Read every value below as a machine-learned estimate of what the stated method would give, not as a calculation or measurement. Some random noise has been added.

The estimated DFT-HSE06 prediction for the binding energy Eb (neutral defects, positive if bound) of a strontium–scandium defect pair (Sr_Ge–Sc_Ge) in zinc blende Si0.5Ge0.5 (ordered alloy structure) is 1.3 eV.
The film-substrate work of separation (including relaxation, with the impurity remaining on the surface where it is more stable) for Al(111) bonded to B-terminated ZrB2(0001) with 11.5 Cl atoms per square nanometre in between (remark: not checked against measurements), according to estimated DFT-r2SCAN, is about 0.32 J/m^2.
When the defect in diamond cubic Si made by adding an extra Zr atom between lattice sites to a single Se4V defect (remark: all defects neutral) is treated with estimated DFT-HSE06, the interstitial-to-cluster binding energy is about 1.2 eV.
The table lists the estimated DFT-r2SCAN interface segregation energy (lowest-energy interface site minus semiconductor bulk site) for one S atom in place of a host Si atom located at the Si3Ge(001)/a-Al0.5Ca0.5O0.91N0.23 boundary (remark: an idealized interface; a learned potential made the glass) as -1.21 eV.
